Surrogate-model predictions for known or invented materials (not calculations)

| Crystal | Symmetry | Theory | Remark | Minimum lattice thermal conductivity [W/(m K)] |
|---|---|---|---|---|
| Hf₆CLa₂ | P3̄1m | ML-r2SCAN meta-GGA | probably metallic, and in good metals electrons carry most of the heat | 0.511 |